ML-DFT-r2SCAN gives a neutral vacancy on the carbon sublattice (V(C)) in GaCrTiC (No. 186) (carbon chemical potential at its upper limit) a formation energy of 2.3 eV.
ML-HSE06 + SOC predicts that InGaAs (In fraction 0.375)/In0.3125Al0.5Ga0.1875As0.625P0.375 on a (001) GaAs0.8125P0.1875 substrate (remark: this method failed a lab check) has an electron barrier from the first layer into the second of 0.5 eV.
ML-DFT-r2SCAN gives non-crystalline (Nb2O5)0.258(TiO2)0.377(WO3)0.277(ZrO2)0.088 (remark: a learned potential made the glass) a static dielectric constant of 20.
ML-DFT-HSE06 predicts that Nb7LuO19 (No. 1) has a predicted band gap of 3.7 eV.